Predictions of a model fitted to DFT for materials that may not exist

[ML-HSE06+SOC] junction between In₀.₈₇₅Al₀.₁₂₅As₀.₁₈₇₅P₀.₈₁₂₅ and Zn₀.₁₂₅Cd₀.₆₈₇₅Mg₀.₁₈₇₅Se on a (001) InAs substrate: predicted second layer's gap = 1.69 eV
[ML-HSE06+SOC] junction between In₀.₁₂₅Al₀.₆₈₇₅Ga₀.₁₈₇₅As₀.₅₆₂₅P₀.₄₃₇₅ and Al₀.₉₃₇₅Ga₀.₀₆₂₅As₀.₆₂₅Sb₀.₃₇₅ on a (110) InP substrate: predicted second layer's gap = 1.54 eV